1. Mg2Ni3O8 (#62): ML-r2SCAN+U me* 1.65 m₀
2. Y0.5Bi0.5Sc0.5In0.5O3–PbTiO3 heterointerface on SrGeO3(001): an ML model of a dielectric-dependent hybrid + SOC (remark: this method failed a lab check) Ec(PbTiO3) - Ec(Y0.5Bi0.5Sc0.5In0.5O3) -1.75 eV
3. ZrSc7Te7Br7O30 (#2): ML-r2SCAN (remark: without LO-TO splitting) highest-frequency Γ mode without LO–TO splitting 826 cm⁻¹
4. Fm-3m SrTe(100) on I41/amd HfSiO4(100): ML-r2SCAN+rVV10 with HSE06 band edges Ev(SrTe) - Ev(HfSiO4) 4.07 eV
5. Er5Mo3W2Br5O20 (#15): ML-r2SCAN E_f -2.69 eV per atom
6. P4/mmm TiAlN2(001) [rock salt (100)] on Pn-3m SiC2N4(100): ML-r2SCAN+rVV10 with HSE06 band edges (remark: this method failed a lab check) electron injection barrier 2.47 eV
7. Bi2MnRuO8 (#65): ML-r2SCAN+U (remark: without LO-TO splitting) highest-frequency Γ mode without LO–TO splitting 645 cm⁻¹
8. Bi8VF6 (#1): ML-r2SCAN E_f -1.48 eV per atom
9. (110)-oriented Zr9Ti3Ga3N5 surface (#52): ML-PBEsol surface formation energy 2.06 J m⁻²
10. In0.1875Al0.8125N–Al0.25Ga0.75N heterointerface on ZnO(0001): ML-HSE06 + SOC (remark: this method failed a lab check) Ec(Al0.25Ga0.75N) - Ec(In0.1875Al0.8125N) -0.12 eV
11. melt-quenched amorphous Hf–Ti–Zr–O (16.3 at.% Hf, 13.3 at.% Ti, 3.7 at.% Zr and 66.7 at.% O): ML-r2SCAN (remark: a learned potential made the glass) total dielectric constant (electronic + ionic) 23.1
12. (101)-oriented MgRhPbInSn surface (#129): ML-r2SCAN electron work function 3.94 eV